compound  functional  remark  ΦBn [eV]
YGa/AlGaN2 (0001) interface  ML-r²SCAN with HSE06 band edges  this method failed a lab check  1.04
TiCu2Al on diamond(110)  ML-r²SCAN with HSE06 band edges  this method failed a lab check  4.38
Nb2Se/SiGe (110) interface  ML-r²SCAN with HSE06 band edges  this method failed a lab check  0.64
LaSn3/AlGaAs2 (001) interface  ML-r²SCAN with HSE06 band edges  this method failed a lab check  0.75
PtGe2/diamond (001) interface  ML-r²SCAN with HSE06 band edges  this method failed a lab check  4.65
YH2 on GaN(10-10)  ML-r²SCAN with HSE06 band edges  this method failed a lab check  0.78
Nb3Au/F-terminated diamond (110) interface  ML-r²SCAN with HSE06 band edges  this method failed a lab check  0.64
NiSi2 on 4H-SiC(0001)  ML-r²SCAN with HSE06 band edges  this method failed a lab check  1.10
Pt5Ga3 on β-Ga2O3(010)  ML-r²SCAN with HSE06 band edges  this method failed a lab check  0.85
TiSb2/3C-SiC (001) interface  ML-r²SCAN with HSE06 band edges  this method failed a lab check  0.29
MgY/O-terminated diamond (001) interface  ML-r²SCAN with HSE06 band edges  this method failed a lab check  4.08
LuB2/AlGaN2 (0001) interface  ML-r²SCAN with HSE06 band edges  this method failed a lab check  1.47